Note: every value here is a machine-learned estimate of the named method's result; none was calculated or measured. Some random noise has been added.

Q: What is the ML-predicted r2SCAN+rVV10 relaxed work of separation (impurity left on the energetically preferred surface) for the interface between Cd (0001) and LaOBr (001) containing 5.8 H atoms per square nanometre (remark: this method failed a lab check: a work of adhesion's change between two substrates)? A: 0.33 J/m².
Result for an overlayer of Cu (111) on RuO2 (100) with S at an areal density of 3.6 nm^-2 at the buried interface (remark: not checked against measurements), ML-predicted DFT (r2SCAN) level, relaxed work of separation (cost per unit area of detaching the film, with the impurity on the more favourable face): 0.9 J/m².
Checked the ML-predicted DFT (r2SCAN) relaxed work of separation (cost per unit area of detaching the film, with the impurity on the more favourable face) for an overlayer of Ir (111) on Al-terminated Ti3AlC2 (0001) with 3.5 H atoms per square nanometre at the buried interface (remark: not checked against measurements) and got 4.02 J/m².
According to ML-predicted DFT (r2SCAN), the relaxed adhesion energy (work per area to split the interface, minimized over which surface keeps the impurity) for the Zn (0001)/SrMoO4 (001) interface after the addition of an amount of C equivalent to 2/3 ML (remark: not checked against measurements) equals 0.1 J/m².
The ML-predicted r2SCAN+rVV10 work of separation for Ag (111) on Ti5Si3 (10-10) with H at a coverage of 2/3 ML where the two meet (remark: this method has passed no lab check, and failed one on pairs that react) is 1.7 J/m².
Next is VSi-terminated V3Si (001) coated with In (101), with 4.6e14 atoms/cm² of Si at the boundary (remark: not checked against measurements), where ML-predicted DFT (r2SCAN) puts the interfacial work of separation at about 1.3 J/m².
